Estimated by a model fitted to DFT

film of tetragonal Mo2B (101) on cubic HfRu (110) by ML-estimated r²SCAN+rVV10 -> work of separation 4.78 J/m²
film of cubic Ba3SnO (100) on monoclinic PbTi3O7 (001) by ML-estimated r²SCAN+rVV10 (remark: this method failed a lab check: work of separation) -> work of separation 2.08 J/m²
film of tetragonal NbPd3 (001) on hexagonal Ru (0001) by ML-estimated r²SCAN+rVV10 -> work of separation 5.36 J/m²
orthorhombic perovskite-structured LaGaO3 (010) with a Pt (111) overlayer by ML-estimated r²SCAN+rVV10 (remark: this method failed a lab check: a work of adhesion's change between two substrates) -> work of separation 2.03 J/m²
film of cubic OsSi (110) on cubic Ge (110) by ML-estimated r²SCAN+rVV10 -> work of separation 2.6 J/m²
film of cubic YPt2 (100) on orthorhombic Y3TaO7 (010) by ML-estimated r²SCAN+rVV10 (remark: this method failed a lab check: work of separation) -> work of separation 2.79 J/m²
film of orthorhombic SrSn (001) on tetragonal SnO2 (110) by ML-estimated r²SCAN+rVV10 (remark: this method failed a lab check: work of separation) -> work of separation 1.48 J/m²
film of cubic VRh3 (110) on rhombohedral NaLuS2 (10-14) by ML-estimated r²SCAN+rVV10 (remark: this method failed a lab check: work of separation) -> work of separation 2.01 J/m²
film of tetragonal Ba2ZnN2 (101) on cubic InSb (100) by ML-estimated r²SCAN+rVV10 -> work of separation 1.07 J/m²
film of cubic TbZn (110) on cubic ZnGa2O4 (100) by ML-estimated r²SCAN+rVV10 (remark: this method failed a lab check: work of separation) -> work of separation 3.25 J/m²
film of hexagonal Tc (10-10) on tetragonal TiH2 (101) by ML-estimated r²SCAN+rVV10 -> work of separation 3.64 J/m²
P-4m2 AlInAs2(100) [zincblende (110)] on P3121 BaZnO2(10-10) by ML-estimated r²SCAN+rVV10 -> work of separation 1.37 J/m²
film of orthorhombic TiB (101) on cubic Al (100) by ML-estimated r²SCAN+rVV10 -> work of separation 3.5 J/m²
film of tetragonal YSi2 (001) on hexagonal HfB2 (0001) by ML-estimated r²SCAN+rVV10 -> work of separation 4.33 J/m²
film of tetragonal MnAl (001) on rhombohedral LiPb (10-11) by ML-estimated r²SCAN+rVV10 -> work of separation 1.9 J/m²
film of hexagonal YbSi2 (11-20) on tetragonal Ni2B (110) by ML-estimated r²SCAN+rVV10 -> work of separation 4.05 J/m²
film of cubic LaPd3 (100) on hexagonal WC (10-11) by ML-estimated r²SCAN+rVV10 -> work of separation 3.7 J/m²
film of cubic CoGa (110) on orthorhombic CoGe2 (110) by ML-estimated r²SCAN+rVV10 -> work of separation 2.73 J/m²
film of cubic HfRu (111) on hexagonal ScB2 (10-11) by ML-estimated r²SCAN+rVV10 -> work of separation 3.73 J/m²
Pm-3m VRh3(100) on R-3m B6O(01-12) by ML-estimated r²SCAN+rVV10 (remark: this method failed a lab check: work of separation) -> work of separation 4.32 J/m²
P63/mmc Lu(0001) on F-43m InP(100) by ML-estimated r²SCAN+rVV10 (remark: this method failed a lab check: work of separation) -> work of separation 3.07 J/m²
film of hexagonal Ti (0001) on orthorhombic SrSn (010) by ML-estimated r²SCAN+rVV10 -> work of separation 1.58 J/m²
film of cubic ScNiSb (110) on monoclinic BaBiO3 (111) by ML-estimated r²SCAN+rVV10 -> work of separation 3.01 J/m²
Pbca HfO2(011) on P-3m1 CaZn2As2(0001) by ML-estimated r²SCAN+rVV10 -> work of separation 0.94 J/m²
matlockite-structured LaOBr (001) with an In (101) overlayer by ML-estimated r²SCAN+rVV10 (remark: this method failed a lab check: a work of adhesion's change between two substrates) -> work of separation 0.25 J/m²
film of tetragonal ZrSiS (001) on hexagonal Tb (10-10) by ML-estimated r²SCAN+rVV10 -> work of separation 2.13 J/m²
Fm-3m Ir2P(111) on Fm-3m MgO(100) by ML-estimated r²SCAN+rVV10 (remark: this method failed a lab check: work of separation) -> work of separation 0.77 J/m²
Au(001) on ZnO(11−20) (wurtzite structure) by ML-estimated r²SCAN+rVV10 (remark: this method failed a lab check: a work of adhesion's change between two substrates) -> work of separation 1.14 J/m²
I4/mmm VNi3(001) on Pm-3m TaIr3(100) by ML-estimated r²SCAN+rVV10 -> work of separation 5.8 J/m²
film of W (111) [Im-3m] on tetragonal CuAl2 (101) by ML-estimated r²SCAN+rVV10 -> work of separation 4.25 J/m²
film of orthorhombic Co2Si (100) on orthorhombic Zr2Se (110) by ML-estimated r²SCAN+rVV10 -> work of separation 4.5 J/m²
film of hexagonal Zr (10-11) on cubic LaPd3 (100) by ML-estimated r²SCAN+rVV10 -> work of separation 4.37 J/m²